ML estimates for known or invented materials (not first-principles results).

Calculations on rock-salt KI(100) on a cubic Rb2O(111) substrate with ML-r2SCAN+rVV10 with HSE06 band edges yield a valence band offset ΔE_v (positive if lower in Rb2O) of -3.06 eV.

With ML-r2SCAN+rVV10 with HSE06 band edges, we obtain for fluorite CaF2(110) on an orthorhombic ZnSiN2(100) substrate a valence band offset ΔE_v (positive if lower in ZnSiN2) of -3.85 eV.

With ML-r2SCAN+rVV10 with HSE06 band edges, we obtain for trigonal HfS2(0001) on a FeAlSe2(110) [I-42d] substrate a valence band offset ΔE_v (positive if lower in FeAlSe2) of -0.79 eV.

With ML-r2SCAN+rVV10 with HSE06 band edges, we obtain for Ibam SiSe2(100) on R-3m Bi2Te2Se(0001) a valence band offset ΔE_v (positive if lower in Bi2Te2Se) of -0.93 eV.

With ML-r2SCAN+rVV10 with HSE06 band edges, we obtain for PbFCl-type BaHBr(001) on a monoclinic Ba2Bi2O5(100) substrate a valence band offset ΔE_v (positive if lower in Ba2Bi2O5) of -0.24 eV.

Calculations on cubic CaS(100) on a cubic CdF2(110) substrate with ML-r2SCAN+rVV10 with HSE06 band edges yield a valence band offset ΔE_v (positive if lower in CdF2) of 3.86 eV.

With ML-r2SCAN+rVV10 with HSE06 band edges, we obtain for cubic BaSnO3(100) on a cubic CrN(100) substrate a valence band offset ΔE_v (positive if lower in CrN) of -2.51 eV.

Calculations on tetragonal BaWO4(001) on a cubic Cu3VS4(100) substrate with ML-r2SCAN+rVV10 with HSE06 band edges yield a valence band offset ΔE_v (positive if lower in Cu3VS4) of -2.83 eV.

With ML-r2SCAN+rVV10 with HSE06 band edges, we obtain for tetragonal SnF4(001) on a cubic Si(100) substrate a valence band offset ΔE_v (positive if lower in Si) of -5.04 eV.

Calculations on fluorite CaF2(110) on an orthorhombic Sb2Se3(100) substrate with ML-r2SCAN+rVV10 with HSE06 band edges yield a valence band offset ΔE_v (positive if lower in Sb2Se3) of -3.84 eV.

With ML-r2SCAN+rVV10 with HSE06 band edges, we obtain for cubic ZnS(111)A on a rhombohedral InF3(0001) substrate a valence band offset ΔE_v (positive if lower in InF3) of 4.09 eV.

With ML-r2SCAN+rVV10 with HSE06 band edges, we obtain for wurtz-stannite Cu2ZnSiS4(010) on a cubic AlAs(110) substrate a valence band offset ΔE_v (positive if lower in AlAs) of -0.42 eV.

Calculations on Cmcm MgTi2O5(023) on Pmn21 AgCd2GaS4(100) with ML-r2SCAN+rVV10 with HSE06 band edges yield a valence band offset ΔE_v (positive if lower in AgCd2GaS4) of -1.92 eV.

With ML-r2SCAN+rVV10 with HSE06 band edges, we obtain for rhombohedral LiCoO2(0001) on a monoclinic Al2Ge2O7(11-1) substrate a valence band offset ΔE_v (positive if lower in Al2Ge2O7) of 2.94 eV.

With ML-r2SCAN+rVV10 with HSE06 band edges, we obtain for cubic PrN(100) on a cubic CaS(100) substrate (remark: 4f levels left out) a valence band offset ΔE_v (positive if lower in CaS) of 1.48 eV.

Calculations on hexagonal AlN(11-20) on a tetragonal Sr3Ti2O7(001) substrate with ML-r2SCAN+rVV10 with HSE06 band edges yield a valence band offset ΔE_v (positive if lower in Sr3Ti2O7) of 1.57 eV.

With ML-r2SCAN+rVV10 with HSE06 band edges, we obtain for orthorhombic Si2N2O(110) on an InSe(0001) [P-6m2] substrate a valence band offset ΔE_v (positive if lower in InSe) of -1.07 eV.

With ML-r2SCAN+rVV10 with HSE06 band edges, we obtain for orthorhombic CaTiO3(100) on a cubic SiGe(110) substrate a valence band offset ΔE_v (positive if lower in SiGe) of -3.82 eV.

Calculations on Amm2 BaTiO3(010) on Pnma LaRhO3(100) with ML-r2SCAN+rVV10 with HSE06 band edges yield a valence band offset ΔE_v (positive if lower in LaRhO3) of -1.56 eV.

Calculations on tetragonal Ba3In2O6(001) on a hexagonal WSe2(0001) substrate with ML-r2SCAN+rVV10 with HSE06 band edges yield a valence band offset ΔE_v (positive if lower in WSe2) of -0.30 eV.

With ML-r2SCAN+rVV10 with HSE06 band edges, we obtain for tetragonal Ba2ZnN2(110) on an orthorhombic Bi2GeO5(100) substrate a valence band offset ΔE_v (positive if lower in Bi2GeO5) of 2.07 eV.

With ML-r2SCAN+rVV10 with HSE06 band edges, we obtain for cubic BaO(100) on a tetragonal ZnGeAs2(100) substrate a valence band offset ΔE_v (positive if lower in ZnGeAs2) of -2.21 eV.

Calculations on half-Heusler TmNiSb(110) on a rhombohedral AgScO2(01-12) substrate with ML-r2SCAN+rVV10 with HSE06 band edges (remark: 4f levels left out) yield a valence band offset ΔE_v (positive if lower in AgScO2) of 2.53 eV.

With ML-r2SCAN+rVV10 with HSE06 band edges, we obtain for orthorhombic Al4CO4(110) on a trigonal HfSe2(0001) substrate a valence band offset ΔE_v (positive if lower in HfSe2) of -1.21 eV.